Estimates, from a fitted model

# ML-estimated Debye temperature [K]; ML-estimated highest phonon frequency [cm⁻¹]
Ba0.5Sr0.5Co2S2.26Se0.59, 280 379
Ag2Cr3As3 (silver chromium arsenide), 240 284
GdSn4Pt, 220 187
MnC4Sb14H6, 190 1376
LaSb2Ni3, 290 226
Ti3Al0.52Ga0.48 intermetallic, 460 330
ZrNiS3 (zirconium nickel sulfide) (space group C2/m, #12), 300 381
MnNb2C, 460 641
Li2SnPd, 280 387
K3AlGaSbAs2, 200 362
SrPAu3, 170 251
Ni13Yb intermetallic, 400 308
AlCo6Sn2H3O5, 430 1406
LuTi3Si2 (lutetium titanium silicide), 430 391
Nb5.94Fe7.06, 420 339
K2Ni3As3 (potassium nickel arsenide), 220 302
LaNbBi, 180 193
LaSi3Ni, 440 391
In8S3.15Te11.85, 160 281
PrBi2 intermetallic, 160 120
La2Os, 150 167
Sr2CuTe0.75W0.25O6, 400 788
Sm0.94Nd0.06SbTe, 230 173
Sr3CdRhO6 (strontium cadmium rhodium oxide), 360 612